- cadmium tin arsenide (No. 122), (110) slab: ML-DFT-r2SCAN valence band maximum below the vacuum level 5.17 eV
- Ba4AsPO (Cmcm), (130) surface: ML-r²SCAN+rVV10 valence band maximum below the vacuum level 2.31 eV
- NaMg6GaO8 (No. 225), (110) slab: ML-DFT-r2SCAN valence band maximum below the vacuum level 4.86 eV
- Ag2LiSbS4 (I-42m), (101) surface: ML-DFT-r2SCAN valence band maximum below the vacuum level 5.71 eV
- Cs3K3Na6Si6Ge7 (No. 11), (10-2) slab: ML-DFT-r2SCAN valence band maximum below the vacuum level 2.33 eV
- GaGeP (Imm2), (100) surface: ML-r²SCAN+rVV10 valence band maximum below the vacuum level 5.15 eV
- yttrium disulfide (No. 62), (010) slab: ML-DFT-r2SCAN valence band maximum below the vacuum level 5.81 eV
- Li13NbAl3Fe3O17 (P-1), (010) surface: ML-DFT-r2SCAN valence band maximum below the vacuum level 2.38 eV
- BeAsO3F (P21/c), (110) surface: ML-r²SCAN+rVV10 valence band maximum below the vacuum level 9.16 eV
- In4GeO4 (No. 205), (111) slab: ML-DFT-r2SCAN valence band maximum below the vacuum level 5.41 eV
- In2Ti2O7 (P21/c), (12-1) surface: ML-DFT-r2SCAN valence band maximum below the vacuum level 7.38 eV
- NaScSnN2 (No. 186), (11-20) slab: ML-DFT-r2SCAN valence band maximum below the vacuum level 3.52 eV
- SrSe2S (No. 113), (101) slab: ML-DFT-r2SCAN valence band maximum below the vacuum level 4.98 eV
- CsMn(HSO4)(SO4)·2H2O (No. 1), (110) slab: ML-r²SCAN+U+rVV10 valence band maximum below the vacuum level 6.04 eV
- BeCd2O4 (Pnma), (011) surface: ML-r²SCAN+U valence band maximum below the vacuum level 5.61 eV
- LiBa2Sc2AsSe4 (No. 12), (20-1) slab: ML-r²SCAN+rVV10 valence band maximum below the vacuum level 4.04 eV